Estimated by a model fitted to DFT

With estimated r2SCAN+rVV10, we obtain for a film of DyH2(110) on HfRu(100) an ideal work of separation of 2.94 J/m2.
With estimated r2SCAN+rVV10, we obtain for Ba(110) bonded to SnO(001) (remark: this method failed a lab check: a work of adhesion's change between two substrates) an ideal work of separation of 0.53 J/m2.